Estimates, from a fitted model

ML-estimated volume per atom [Å³]
B4CuK6O10 | 14.9
DyZnH3SeO7 | 10.8
B2C9O12 | 14.8
cubic Al3LaO8Zn2 (#224) | 12.0
cubic SbSrY3 (#221) | 33
tetragonal Al4Ge2NiSi2 (#139) | 17.3
B2H2O13Rb3V3 | 14.3
CoIn2Tb | 21
Fe2O9Y4 | 13.4
B2H2Lu2O10Te | 10.5
Ca4Si2.4Ge3.6Pb6Cl2O21 | 15.4
Mg2NiS6Te | 21
MoO12Os3Y2 | 12.0
INO3Rb2 | 23
VHCuSnO5 | 11.2
FeGd3InS7 | 21
Ni6H3Pt2C5N5 | 10.3
Ta3S0.03O3.97 | 12.1
AuBrCl4SeZr | 27
In2Al(AsO4)3 | 12.6
B7K9Na3Nd3O21 | 14.5
KBHC2Cl3 | 19.9
B12Be4CsFe4O28 | 9.4
Cl3CoEr3 | 24